Estimates for ideal, clean interfaces

estimated r²SCAN+rVV10 run on CaIr₂P₂(101̄0) [P3₂21]/CdSe(101̄0) [P6₃mc] interface finished: interfacial work of separation = 1.19 J/m²
estimated r²SCAN+rVV10 run on TiGa₃(001) [I4/mmm]/HfRu(100) [Pm3̄m] interface finished: interfacial work of separation = 4.34 J/m²
estimated r²SCAN+rVV10 run on P63/mmc NiSb(10-11) on I-42d MgGeAs2(001) (remark: this method failed a lab check: work of separation) finished: interfacial work of separation = 1.94 J/m²
estimated r²SCAN+rVV10 run on Ba₃V₂O₈(0001) [R3̄m]/CaI₂(0001) [P3̄m1] interface finished: interfacial work of separation = 0.2 J/m²
estimated r²SCAN+rVV10 run on CoB(001) [Pnma]/BeF₂(101̄0) [P3₁21] interface (remark: this method failed a lab check: work of separation) finished: interfacial work of separation = 0.9 J/m²
estimated r²SCAN+rVV10 run on Pm-3m TmTl(100) on I41/amd Mg2NF(001) (remark: this method failed a lab check: work of separation) finished: interfacial work of separation = 1.45 J/m²
estimated r²SCAN+rVV10 run on Nb(110) [Im3̄m]/CoGe₂(111) [Cmce] interface finished: interfacial work of separation = 3.96 J/m²
estimated r²SCAN+rVV10 run on V(110) in contact with Ru-terminated RuSi(111) (remark: this method has passed no lab check, and failed one on pairs that react) finished: interfacial work of separation = 4.88 J/m²
estimated r²SCAN+rVV10 run on CuAu(101) on Si-ended Ti3SiC2(0001) (312 MAX structure) (remark: this method has passed no lab check, and failed one on pairs that react) finished: interfacial work of separation = 2.54 J/m²
estimated r²SCAN+rVV10 run on Ta₂GaC(0001) [P6₃/mmc]/PrAlO₃(0001) [R3̄c] interface (remark: this method failed a lab check: work of separation) finished: interfacial work of separation = 1.84 J/m²
estimated r²SCAN+rVV10 run on Ni₃Ge(100) [Pm3̄m]/MgIn₂S₄(100) [Fd3̄m] interface (remark: this method failed a lab check: work of separation) finished: interfacial work of separation = 2.6 J/m²
estimated r²SCAN+rVV10 run on Cu(111) [Fm3̄m]/Cu₆Sn₅(001) [C2/c] interface finished: interfacial work of separation = 2.42 J/m²
estimated r²SCAN+rVV10 run on V₂O₅(001) [P2₁/m]/CdZnTe₂(112) [P4̄m2] [zincblende (110)] interface finished: interfacial work of separation = 0.47 J/m²
estimated r²SCAN+rVV10 run on TiAl(101) in contact with MgB₂(101̄1) (remark: this method has passed no lab check, and failed one on pairs that react) finished: interfacial work of separation = 3.4 J/m²
estimated r²SCAN+rVV10 run on ZnSnF₆(011̄2) [R3̄]/ZnGeN₂(010) [Pna2₁] interface finished: interfacial work of separation = 1.44 J/m²
estimated r²SCAN+rVV10 run on HoAs(100) [Fm3̄m]/Y₃Ge₄(001) [Cmcm] interface finished: interfacial work of separation = 1.24 J/m²
estimated r²SCAN+rVV10 run on Pm-3m ScPt(111) on Pm-3m NiAl(110) finished: interfacial work of separation = 3.01 J/m²
estimated r²SCAN+rVV10 run on Fe(110) [Im3̄m]/SrAgP(101̄2) [P6₃/mmc] interface (remark: this method failed a lab check: work of separation) finished: interfacial work of separation = 2.13 J/m²
estimated r²SCAN+rVV10 run on I4/mmm TiGa3(001) on Pm-3m PrCd(100) finished: interfacial work of separation = 2.8 J/m²
estimated r²SCAN+rVV10 run on ZrGe₂(010) [Cmcm]/Ni₂Si(001) [Pnma] interface finished: interfacial work of separation = 3.54 J/m²
estimated r²SCAN+rVV10 run on CoF₂(100) [P4₂/mnm]/BP(100) [F4̄3m] interface finished: interfacial work of separation = 1.85 J/m²
estimated r²SCAN+rVV10 run on Pm-3m TiRu(100) on Pnma TiB(101) finished: interfacial work of separation = 5.22 J/m²
estimated r²SCAN+rVV10 run on R-3m Ba2PCl(0001) on P-3m1 La2O3(01-11) finished: interfacial work of separation = 0.32 J/m²
estimated r²SCAN+rVV10 run on TbHg(110) [Pm3̄m]/AlSb(110) [F4̄3m] interface (remark: this method failed a lab check: work of separation) finished: interfacial work of separation = 1.47 J/m²
estimated r²SCAN+rVV10 run on Nb₃Pt(100) [Pm3̄n]/Lu₂WO₆(101) [P2/c] interface (remark: this method failed a lab check: work of separation) finished: interfacial work of separation = 2.63 J/m²
estimated r²SCAN+rVV10 run on AcOCl(001) [P4/nmm]/KSmS₂(101̄4) [R3̄m] interface finished: interfacial work of separation = 0.7 J/m²
estimated r²SCAN+rVV10 run on Re(101̄0) [P6₃/mmc]/BeO(0001)A [P6₃mc] interface (remark: this method failed a lab check: work of separation) finished: interfacial work of separation = 2.61 J/m²
estimated r²SCAN+rVV10 run on Ag(111) [Fm3̄m]/NbSb₂(001) [C2/m] interface finished: interfacial work of separation = 1.98 J/m²
estimated r²SCAN+rVV10 run on Ti₅Se₄(110) [I4/m]/GaBO₃(101̄4) [R3̄c] interface (remark: this method failed a lab check: work of separation) finished: interfacial work of separation = 0.81 J/m²
estimated r²SCAN+rVV10 run on Nb₃B₄(101) [Immm]/RbO(011) [Immm] interface (remark: this method failed a lab check: work of separation) finished: interfacial work of separation = 1.69 J/m²
estimated r²SCAN+rVV10 run on La(111) in contact with B-terminated TaB₂(0001) (remark: this method has passed no lab check, and failed one on pairs that react) finished: interfacial work of separation = 3.77 J/m²
estimated r²SCAN+rVV10 run on ZrMo₂(110) [Fd3̄m]/Bi(011̄2) [R3̄m] interface finished: interfacial work of separation = 2.98 J/m²